Approximate values: calculated results with some random noise added.

At the approximate HSE06 level, the E_bind (neutral pair from neutral constituents, > 0 is attractive) for a N substitutional adjacent to the C interstitial (N_Si–C_i) in elemental silicon-I is 3.7 eV.
Q: What is the approximate HSE06 segregation energy E_seg from the GaAs interior for Zn substituting for Al or Ga at the Al0.25Ga0.75As/GaAs(001) interface (1.56×10¹⁴ atoms/cm²)? A: 0.1 eV.
According to approximate HSE06, the E_bind (B_N^{-} + Si_B^{+} ⇌ (B_N–Si_B)^{0}, > 0 is attractive) for B on the N site adjacent to a substitutional Si impurity at the B site (B_N–Si_B) in h-boron nitride (No. 194) equals 1.93 eV.
Approximate r2SCAN+rVV10 with HSE06 band edges valence band offset (Ba2TiSi2O8 relative to BaAl2O4) for Ba2TiSi2O8(100) [P4bm] deposited on BaAl2O4(10-10) [P6322]: about -0.62 eV.
If approximate r2SCAN is used for diffusion of the Au_Nb-V_Nb complex in cubic Nb (columbium) (No. 229, bcc), the resulting vacancy–solute binding energy (positive values indicate attraction) is 0.26 eV.
